Rough figures, taken from calculations and perturbed at random

monoclinic Ga2O3, (Li_Ga–Be_Ga) defect complex; approximate HSE; (-/2-) charge transition level above the VBM: 2.18 eV
diamond-cubic Ge, (F_i–Ga_Ge) defect complex; approximate HSE; complex binding energy for (Ga_Ge–F_i)′′ formed from Ga_Ge′ + F_i′ (isolated defects minus complex): 0.02 eV
polar orthorhombic HfO2 (space group Pca21), migration of the Ti interstitial, doubly positive, unpaired electrons: 2; approximate r²SCAN (remark: r2SCAN's barrier changed by +0.40 eV from the smaller supercell to the larger, so it may not be converged in the cell's size; If the spin changes on the way, to 0 unpaired electrons, the barrier in r2SCAN could be as low as 2.57 eV); migration barrier along [0 0 1]: 2.73 eV
wurtzite AlN, (Zr_Al–Sc_Al) defect complex; approximate HSE; complex binding energy for (Sc_Al–Zr_Al)^{×} formed from Sc_Al^{×} + Zr_Al^{×} (isolated defects minus complex): 0.21 eV
hexagonal BN, (Si_B–B_N) defect complex; approximate HSE; complex binding energy for (B_N–Si_B)^{•} formed from B_N^{×} + Si_B^{•} (isolated defects minus complex): 0.65 eV
argutite (GeO2), (N_O–N_O) defect complex; approximate HSE; (0/-) charge transition level above the VBM: 2.1 eV
GaSb (space group F-43m), Ti migration by the interstitial mechanism, zinc-blende, charge +1, unpaired electrons: 3; approximate r²SCAN (remark: The search reached its limit of time before it had tried every likely hop, so a lower path is likelier than usual); three-dimensional migration energy: 1.51 eV
4H-SiC (space group P63mc), Ga on Si's site next to P on Si's site; approximate HSE; complex binding energy for EF = Ev + Eg/2 (isolated defects minus complex): 0.47 eV
hafnon (HfO4Si), (Y_Hf–Y_Hf) defect complex; approximate HSE; complex binding energy for (Y_Hf–Y_Hf)′ formed from Y_Hf′ + Y_Hf^{×} (isolated defects minus complex): 0.24 eV
CdTe (space group F-43m), F migration by the interstitial mechanism, zinc-blende, charge -1; approximate HSE; three-dimensional migration energy: 0.75 eV
monoclinic O2Zr (space group P21/c), (La_Zr–F_O) defect complex; approximate HSE (remark: at or just beyond a band edge in HSE06); (0/2-) charge transition level above the VBM: 5.32 eV
zinc-blende SiGe (space group F-43m), B on Ge's site next to interstitial F, an ordered alloy; approximate HSE (remark: B_Ge–F_i(0) can rearrange into a lower defect; B_Ge–F_i can rearrange into a lower defect; F_i(+1) can rearrange into a lower defect; F_i can rearrange into a lower defect); complex binding energy for (B_Ge–F_i)^{×} formed from B_Ge′ + F_i^{•} (isolated defects minus complex): 0.75 eV
diamond cubic Si (space group Fd-3m), Se on Si's site next to Sn on Si's site; approximate HSE; (2+/+) charge transition level below the CBM: 0.49 eV
CuAu-I ordered InGaAs2 (space group P-4m2), Si on In's site next to a vacancy of Ga, an ordered alloy; approximate HSE (remark: Si_In–v_Ga(0) may not be converged; Si_In–v_Ga can rearrange into a lower defect; v_Ga can rearrange into a lower defect); complex binding energy for (Si_In–V_Ga)^{×} formed from Si_In^{•} + V_Ga′ (isolated defects minus complex): 0.95 eV
bixbyite O3Y2, (Ge_Y–F_O) defect complex; approximate HSE (remark: some electrons of F_O–Ge_Y(-4) may be the host's own; the host may rearrange around F_O–Ge_Y(-4); some electrons of Ge_Y(-3) may be the host's own); complex binding energy for (F_O–Ge_Y)′′′′ formed from F_O′ + Ge_Y′′′ (isolated defects minus complex): 0.9 eV
α-Al2O3 (space group R-3c), C on O's site next to Ti on Al's site; approximate HSE; complex binding energy for neutral defects (isolated defects minus complex): 1.98 eV